Rough figures, taken from calculations and perturbed at random

compound	symmetry	case	functional	result
zincblende indium monophosphide	F-43m, cubic	C_P–Zn_In pair	approximate HSE06	pairing energy (C_P′ + Zn_In′ + h⁺ → (C_P–Zn_In)′, positive if bound) -0.32 eV
cubic yttrium sesquioxide	-	Ca_Y–H_i pair	approximate HSE06	pairing energy (neutral defects, positive if bound) 5.09 eV
diamond cubic Si	Fd-3m	interstitial N next to interstitial O	approximate HSE06	pairing energy (N_i′ + O_i× → (N_i–O_i)′, positive if bound) 1.06 eV
wurtzite gallium mononitride	P63mc, hexagonal	C_Ga–Zn_Ga pair	approximate HSE06	pairing energy (neutral defects, positive if bound) 3.54 eV